Properties predicted by machine learning for known or invented materials (not first-principles results):

Within ML-r2SCAN, the neutral selenium vacancy (V_Se) in Pt2TlSe3 [P-3m1, trigonal] (in the selenium-rich limit) is found to have a defect formation energy of 2.53 eV.